Crystal	Method	Remark	Energy of formation [eV per atom]
amorphous Sb9Ge9Se82	ML-r2SCAN+D3	a learned potential made the glass	-0.03
a-Se$_{51}$Sb$_{29}$As$_{20}$	ML-r2SCAN+D3	a learned potential made the glass	-0.10
a-Si$_{0.67}$Al$_{0.19}$Y$_{0.09}$Ti$_{0.05}$O$_{1.01}$N$_{0.57}$	ML-r²SCAN	a learned potential made the glass	-2.30
amorphous Si79Ta21 oxynitride with 18% N	ML-r²SCAN	a learned potential made the glass	-2.50
a-Ga$_{37}$As$_{32}$Se$_{31}$	ML-r2SCAN+D3	a learned potential made the glass	-0.40
amorphous Si57Ta27Al16 oxynitride with 15% N	ML-r²SCAN	a learned potential made the glass	-2.60
a-Si$_{0.45}$Mg$_{0.37}$Sr$_{0.1}$Y$_{0.08}$O$_{1.18}$N$_{0.21}$	ML-r²SCAN	a learned potential made the glass	-2.76
a-Se$_{56}$Ge$_{35}$Sb$_{9}$	ML-r2SCAN+D3	a learned potential made the glass	-0.16
amorphous TiO$_{2}$/MgO/La$_{2}$O$_{3}$-doped SiO$_{2}$ (11.4 mol% TiO$_{2}$, 8.3 mol% MgO and 3.6 mol% La$_{2}$O$_{3}$)	ML-r²SCAN	a learned potential made the glass	-2.99
amorphous Si11As11S56Te22	ML-r2SCAN+D3	a learned potential made the glass	-0.18
a-Si$_{0.81}$Ti$_{0.19}$O$_{2}$	ML-r²SCAN	a learned potential made the glass	-2.94
amorphous As79La11Y10 oxynitride with 30% N	ML-r²SCAN	a learned potential made the glass	-1.73